Estimated by a model fitted to DFT

| compound | method | remark | result |
|---|---|---|---|
| ZrRu(111) [Pm3̄m] on a TaC(100) [Fm3̄m] substrate | estimated r2SCAN+rVV10 | - | work of separation (WoS) 3.29 J/m² |
| Mg(0001) bonded to tungsten carbide-structured TaN(101̄0) | estimated r2SCAN+rVV10 | this method has passed no lab check, and failed one on pairs that react | interfacial cleavage energy 1.89 J/m² |
| W(100) [Im3̄m] on a LaMg₂(100) [Fd3̄m] substrate | estimated r2SCAN+rVV10 | - | work of separation (WoS) 3.21 J/m² |
| Mg(101̄1) [P6₃/mmc] on a MgTiO₃(101̄4) [R3̄] substrate | estimated r2SCAN+rVV10 | this method failed a lab check: work of separation | work of separation (WoS) 1.19 J/m² |
| Ta₂Se₃(101̄) [P2₁/m] on an Au(100) [Fm3̄m] substrate | estimated r2SCAN+rVV10 | - | work of separation (WoS) 0.91 J/m² |
| ScSb(100) [Fm3̄m] on a Zr₂InN(0001) [P6₃/mmc] substrate | estimated r2SCAN+rVV10 | - | work of separation (WoS) 2.8 J/m² |
| R-3m LiPb(01-12) on I-42d CuAlSe2(101) | estimated r2SCAN+rVV10 | this method failed a lab check: work of separation | work of separation (WoS) 0.59 J/m² |
| Im-3m Ta(100) on Pm-3m KTaO3(110) | estimated r2SCAN+rVV10 | this method failed a lab check: work of separation | work of separation (WoS) 2.14 J/m² |